Machine-learning estimates, not calculations

formula; system; functional; migration barrier [eV]
4H-carborundum; diffusion of the Ti_C-V_C complex, net charge 0; surrogate DFT (r2SCAN); 5.03
tetragonal zirconium oxide; interstitial lanthanum (La_i) diffusion, triply positive; ML-DFT (r2SCAN); 2.24
GaP (gallium(III) phosphide); interstitial strontium (Sr_i) diffusion, doubly positive; estimated hybrid DFT (HSE06); 1.47
α-quartz germanium oxide; interstitial cobalt (Co_i) diffusion, triply positive; ML-estimated hybrid DFT (HSE06); 0.52
corundum aluminium oxide; interstitial tungsten (W_i) diffusion, net charge +6; ML-estimated hybrid DFT (HSE06); 4.22